ML estimates (not calculations)

ML-r2SCAN+U predicts that Na₆NiSb₃F₂₃ [P1, #1] has a Weiss temperature θW of 1 K.

ML-r2SCAN+rVV10 gives ZnHg₄Te₅ [P3m1, #156] a stiffness coefficient c44 of 12 GPa.

ML-r2SCAN meta-GGA gives SrLa₄Ni₂ [C2, #5] a √⟨v_F²⟩ of 1.9 ×10⁵ m/s.

ML-r2SCAN+rVV10 gives Fr₂SrI₂Cl₂ [I4/mmm, #139] a hole effective mass mh* in the (001) plane of 2.8 m_0.

ML-r2SCAN meta-GGA predicts that CrPd5P [P4/mmm] has a volume-specific absorption cross-section σ_abs/V of a small sphere in H₂O (700–1350 nm) of 4.4 μm²/μm³.

ML-r2SCAN meta-GGA predicts that Li₃LuBe₂Si₆As₆ [P-4m2, #115] has an effective mass of the hole polaron of 0.5 m_0.

ML-r2SCAN meta-GGA gives Ca₂CuMg₂ [Cmcm, #63] a degree of transport spin polarisation of 3 %.

ML-r2SCAN with spin–orbit coupling predicts that GeAsS [Pnna, #52] has a linear spin-splitting coefficient for holes of 0.000 eV Å.